{"compound": "junction between Sr0.5Pb0.5HfO3 and LaAl0.25Sc0.75O3, (001) orientation, at the in-plane lattice constant of LaScO3", "method": "an ML model of a dielectric-dependent hybrid + spin-orbit coupling", "remark": "this method failed a lab check", "VBO (Sr0.5Pb0.5HfO3 − LaAl0.25Sc0.75O3) [eV]": 0.74}
{"compound": "junction between NaTa0.25Sb0.75O3 and LaAlO3, (001) orientation, at the in-plane lattice constant of K0.5Ag0.5TaO3", "method": "an ML model of a dielectric-dependent hybrid + spin-orbit coupling", "remark": "this method failed a lab check", "VBO (NaTa0.25Sb0.75O3 − LaAlO3) [eV]": -0.61}
{"compound": "β-Al0.5Lu1.5O3/β-Ga2O3 on β-Al0.25In0.25Ga1.5O3(010)", "method": "an ML model of a dielectric-dependent hybrid + spin-orbit coupling", "remark": "this method failed a lab check", "VBO (β-Al0.5Lu1.5O3 − β-Ga2O3) [eV]": 0.62}
{"compound": "SrSnO3/La0.5Bi0.5InO3 on PrScO3(001)", "method": "an ML model of a dielectric-dependent hybrid + spin-orbit coupling", "remark": "this method failed a lab check", "VBO (SrSnO3 − La0.5Bi0.5InO3) [eV]": -1.38}
{"compound": "β-AlIn0.25Ga0.75O3/β-Al0.25In0.25Ga1.5O3 on β-Al1.25In0.25Ga0.5O3(001)", "method": "an ML model of a dielectric-dependent hybrid + spin-orbit coupling", "remark": "this method failed a lab check", "VBO (β-AlIn0.25Ga0.75O3 − β-Al0.25In0.25Ga1.5O3) [eV]": -0.16}
{"compound": "junction between β-Al0.25In0.5Ga1.25O3 and β-Ga2O3, (001) orientation, at the in-plane lattice constant of β-Al1.25Ga0.75O3", "method": "an ML model of a dielectric-dependent hybrid + spin-orbit coupling", "remark": "this method failed a lab check", "VBO (β-Al0.25In0.5Ga1.25O3 − β-Ga2O3) [eV]": 0.28}
{"compound": "YAl0.25Lu0.75O3/LaScO3 on CaZr0.75Ti0.25O3(001)", "method": "an ML model of a dielectric-dependent hybrid + spin-orbit coupling", "remark": "this method failed a lab check", "VBO (YAl0.25Lu0.75O3 − LaScO3) [eV]": 0.38}
{"compound": "junction between KNbO3 and K0.5Ag0.5SbO3, (001) orientation, at the in-plane lattice constant of Ba0.5Sr0.5HfO3", "method": "an ML model of a dielectric-dependent hybrid + spin-orbit coupling", "remark": "this method failed a lab check", "VBO (KNbO3 − K0.5Ag0.5SbO3) [eV]": -0.16}
{"compound": "junction between BiScO3 and SrHfO3, (001) orientation, at the in-plane lattice constant of La0.5Y0.5ScO3", "method": "an ML model of a dielectric-dependent hybrid + spin-orbit coupling", "remark": "this method failed a lab check", "VBO (BiScO3 − SrHfO3) [eV]": 1.28}
{"compound": "PbTiO3/AgTaO3 on Ba0.5Pb0.5TiO3(001)", "method": "an ML model of a dielectric-dependent hybrid + spin-orbit coupling", "remark": "this method failed a lab check", "VBO (PbTiO3 − AgTaO3) [eV]": 0.53}
{"compound": "LaLuO3/La0.5Bi0.5Sc0.5In0.5O3 on BaZr0.75Ti0.25O3(001)", "method": "an ML model of a dielectric-dependent hybrid + spin-orbit coupling", "remark": "this method failed a lab check", "VBO (LaLuO3 − La0.5Bi0.5Sc0.5In0.5O3) [eV]": -0.26}
{"compound": "junction between Ba0.5Sr0.5TiO3 and SrTiO3, (001) orientation, at the in-plane lattice constant of SrHf0.25Ge0.75O3", "method": "an ML model of a dielectric-dependent hybrid + spin-orbit coupling", "remark": "this method failed a lab check", "VBO (Ba0.5Sr0.5TiO3 − SrTiO3) [eV]": 0.06}